Surrogate-model predictions

With surrogate r2SCAN+rVV10, we obtain for hexagonal Hf₂S (0001) grown on NaCl-type KI (100) (remark: this method failed a lab check: work of separation) a work of separation of 0.5 J/m².

Calculations on tetragonal TaP (001) grown on rhombohedral As (0001) with surrogate r2SCAN+rVV10 yield a work of separation of 2.9 J/m².

With surrogate r2SCAN+rVV10, we obtain for body-centered cubic W (100) grown on cubic BP (110) (remark: this method failed a lab check: work of separation) a work of separation of 4.1 J/m².

With surrogate r2SCAN+rVV10, we obtain for bcc Cs (100) grown on hexagonal Zr₅Al₃C (10-10) a work of separation of 0.9 J/m².

Calculations on cubic Laves phase YRh₂ (111) grown on cubic CuCl (110) with surrogate r2SCAN+rVV10 (remark: this method failed a lab check: work of separation) yield a work of separation of 2.1 J/m².

With surrogate r2SCAN+rVV10, we obtain for bcc Cr (100) grown on cubic Mo₃Ge (111) a work of separation of 4.1 J/m².

With surrogate r2SCAN+rVV10, we obtain for cubic LuMg (110) grown on B2 TlCl (100) (remark: this method failed a lab check: work of separation) a work of separation of 0.6 J/m².

With surrogate r2SCAN+rVV10, we obtain for full-Heusler Co₂FeSi (111) grown on cubic LaMg (110) a work of separation of 3.3 J/m².

Calculations on Cmcm BaPd(010) on P63/mmc GaSe(0001) with surrogate r2SCAN+rVV10 (remark: this method failed a lab check: work of separation) yield a work of separation of 0.6 J/m².

Calculations on tetragonal Pt₂Si (112) grown on face-centered cubic Al (110) with surrogate r2SCAN+rVV10 yield a work of separation of 3.1 J/m².

With surrogate r2SCAN+rVV10, we obtain for tetragonal PbTiO₃ (100) grown on orthorhombic ZnSb (100) a work of separation of 0.4 J/m².

With surrogate r2SCAN+rVV10, we obtain for Ti (0001)/BiOCl (001) (remark: this method failed a lab check: a work of adhesion's change between two substrates) a work of separation of 2.1 J/m².

With surrogate r2SCAN+rVV10, we obtain for full-Heusler Co₂FeAl (110) grown on cubic AlP (110) (remark: this method failed a lab check: work of separation) a work of separation of 2.4 J/m².

With surrogate r2SCAN+rVV10, we obtain for cubic YPt₃ (100) grown on orthorhombic SrN₆ (011) (remark: this method failed a lab check: work of separation) a work of separation of 0.7 J/m².

Calculations on Pmc21 AlGaN2(100) [wurtzite (11-20)] on P21/m HfS3(001) with surrogate r2SCAN+rVV10 yield a work of separation of 0.3 J/m².

With surrogate r2SCAN+rVV10, we obtain for monoclinic Nb₂O₅ (100) grown on rhombohedral Fe₂O₃ (01-12) a work of separation of 2.4 J/m².

With surrogate r2SCAN+rVV10, we obtain for Fm-3m Ag(100) on I-4 Ni3P(100) a work of separation of 2.3 J/m².

With surrogate r2SCAN+rVV10, we obtain for P21/m HfTe3(001) on P4/nmm PbBrF(001) (remark: this method failed a lab check: work of separation) a work of separation of 0.2 J/m².

With surrogate r2SCAN+rVV10, we obtain for monoclinic SrNb₂O₆ (010) grown on orthorhombic LaFeO₃ (100) a work of separation of 1.8 J/m².

Calculations on F-43m CdTe(110) on P63/mmc MoSe2(0001) with surrogate r2SCAN+rVV10 yield a work of separation of 0.2 J/m².

Calculations on tetragonal CuAl₂ (211) grown on tetragonal NbPd₃ (112) with surrogate r2SCAN+rVV10 yield a work of separation of 3.6 J/m².

With surrogate r2SCAN+rVV10, we obtain for P63/mmc Tc(0001) on Pnma IrGe(001) a work of separation of 3.7 J/m².

Calculations on Cu (001)/TiB (210) with surrogate r2SCAN+rVV10 (remark: this method has passed no lab check, and failed one on pairs that react) yield a work of separation of 3.7 J/m².

With surrogate r2SCAN+rVV10, we obtain for trigonal Cs₂PtC₂ (10-10) grown on cubic RbAu (110) a work of separation of 0.3 J/m².

Calculations on TiAl3-type NbGa₃ (101) grown on orthorhombic Si₂N₂O (100) with surrogate r2SCAN+rVV10 (remark: this method failed a lab check: work of separation) yield a work of separation of 2.5 J/m².

With surrogate r2SCAN+rVV10, we obtain for I4/mmm In(101) on Fdd2 Au2O3(100) (remark: this method failed a lab check: work of separation) a work of separation of 3.5 J/m².

With surrogate r2SCAN+rVV10, we obtain for cubic V₃Ge (110) grown on orthorhombic Pd₃Te₂ (010) a work of separation of 4 J/m².

With surrogate r2SCAN+rVV10, we obtain for Pm-3m ThRh3(100) on Pa-3 RuS2(100) (remark: this method failed a lab check: work of separation) a work of separation of 3.1 J/m².

Calculations on cubic ScSe (100) grown on cubic NiMnSb (100) with surrogate r2SCAN+rVV10 yield a work of separation of 1.8 J/m².

With surrogate r2SCAN+rVV10, we obtain for hexagonal AuSn (0001) grown on cubic CuCl (111)A (remark: this method failed a lab check: work of separation) a work of separation of 1 J/m².

With surrogate r2SCAN+rVV10, we obtain for bct In (110) grown on tetragonal Bi₂O₂Se (101) (remark: this method failed a lab check: work of separation) a work of separation of 0.6 J/m².

Calculations on Pm-3m TmMg(100) on Fm-3m Cs2PbCl6(100) with surrogate r2SCAN+rVV10 (remark: this method failed a lab check: work of separation) yield a work of separation of 1.6 J/m².